Calculated results with some random noise added

| Compound | Symmetry | Case | Method | Remark | Transition level above valence band (+3/+1) [eV] |
|---|---|---|---|---|---|
| ordered Hf0.5Zr0.5O2 | Pc, no. 7 | O monovacancy next to a N substitutional on O, ordered alloy structure | approximate hybrid DFT (HSE06) | a level of N_O–v_O may be missing | 2.16 |